non-crystalline (Al₂O₃)₀.₅₅(TeO₂)₀.₄₅ by ML-r2SCAN+rVV10 (remark: a learned potential made the glass) => Young's modulus 104 GPa
non-crystalline (Ta₂O₅)₀.₂₆₈(Al₂O₃)₀.₂₀₃(HfO₂)₀.₃₇₄(Lu₂O₃)₀.₁₅₄ by ML-r2SCAN+rVV10 (remark: a learned potential made the glass) => Young's modulus 121 GPa
amorphous Zn39Sn29In17Ga15 oxide by ML-r2SCAN+rVV10 (remark: a learned potential made the glass) => Young's modulus 111 GPa
non-crystalline Zn₂₉Sn₁₃Te₄₈Se₁₀ (at.%) by ML-r2SCAN+rVV10 (remark: a learned potential made the glass) => Young's modulus 29.6 GPa
non-crystalline Al₆₄Ta₂₉H₇ (at.%, 2.175 g/cm3) by ML-r2SCAN+rVV10 (remark: a learned potential made the glass) => Young's modulus 137 GPa
non-crystalline (La₂O₃)₀.₃₈₉(ZrO₂)₀.₄₅₈(HfO₂)₀.₁₅₃ by ML-r2SCAN+rVV10 (remark: a learned potential made the glass) => Young's modulus 100 GPa
non-crystalline Ga₅₆Si₄₄ (at.%) by ML-r²SCAN (remark: a learned potential made the glass; the modulus is about 15% above a fully relaxed glass's) => Young's modulus 91 GPa
amorphous Hf56Zr27Si10Ba7 oxynitride with 41% N by ML-r2SCAN+rVV10 (remark: a learned potential made the glass) => Young's modulus 137 GPa
amorphous Ta81W19 oxide by ML-r2SCAN+rVV10 (remark: a learned potential made the glass) => Young's modulus 76 GPa
non-crystalline (Al₂O₃)₀.₄₀₅(Ta₂O₅)₀.₃₉₆(SiO₂)₀.₁₉₈ by ML-r2SCAN+rVV10 (remark: a learned potential made the glass) => Young's modulus 102 GPa
non-crystalline Fe₃₄Si₄₇B₇P₁₂ (at.%) by ML-r²SCAN (remark: a learned potential made the glass; the modulus is about 15% above a fully relaxed glass's) => Young's modulus 157 GPa
non-crystalline Si₂₀Sb₂₀Te₂₀Se₄₀ (at.%) by ML-r2SCAN+rVV10 (remark: a learned potential made the glass) => Young's modulus 15.7 GPa
non-crystalline Si₂₆As₇₄ (at.%) by ML-r2SCAN+rVV10 (remark: a learned potential made the glass) => Young's modulus 37.7 GPa
non-crystalline (SiO₂)₀.₄₉₂(HfO₂)₀.₄₁₅(Ta₂O₅)₀.₀₉₃ by ML-r2SCAN+rVV10 (remark: a learned potential made the glass) => Young's modulus 84 GPa
non-crystalline Sn₁₇Ge₁₃Sb₄₇Se₂₃ (at.%) by ML-r2SCAN+rVV10 (remark: a learned potential made the glass) => Young's modulus 33.3 GPa
amorphous Ba53Ni47 oxynitride with 43% N by ML-r2SCAN+rVV10 (remark: a learned potential made the glass) => Young's modulus 41.8 GPa